Calculated results with some random noise added

| Formula | Symmetry | System | Functional | Remark | Result |
|---|---|---|---|---|---|
| baddeleyite-type HfO2 | - | Mg atom occupying a Hf site beside Mg replacing a Hf atom | approximate HSE06 | Mg_Hf–Mg_Hf(-4) may not be converged | reaction energy gain for Mg_Hf(-2) + Mg_Hf(-2) → Mg_Hf–Mg_Hf(-4) -0.45 eV |
| 4H-SiC | P63mc | V_C-H_i complex | approximate HSE06 | - | binding energy of the complex formed via v_C(0) + H_i(-1) → v_C–H_i(-1) 1.49 eV |
| β-Ga2O3 | - | Ge_Ga-Zn_Ga complex | approximate HSE06 | - | binding energy associated with Ge_Ga(+1) + Zn_Ga(0) → Ge_Ga–Zn_Ga(+1) -0.24 eV |